C$_5$F$_5$N$_{10}$Sc$_3$Y$_2$ (space group C2/m) by ML-HSE06 => estimated band gap 4.10 eV